Estimated by a model fitted to DFT

{"formula": "wurtzite AlN", "sg": "P63mc", "case": "Sn on Al's site next to interstitial H", "xc": "ML-predicted HSE06", "remark": "shallow levels aren't counted", "transition level below conduction band (0/-2) [eV]": 0.49}